Values estimated by a neural network.

## gold in tantalum at 400 K
ML-r²SCAN results
free energy of grain boundary segregation: -0.59 eV

## Cmcm SnSe(010) on Pn-3m SiC2N4(100)
ML-r2SCAN+rVV10 with HSE06 band edges results
valence band step from SiC2N4 to SnSe: 2.26 eV

## orthorhombic diuranium trinitride in Pnma
ML-r2SCAN, from the Fermi surface results
average plasma frequency ωp: 0.75 eV

## TiSi2/CdSe(0001) Schottky junction
ML-r²SCAN results
energy per unit interface area: 0.47 J/m2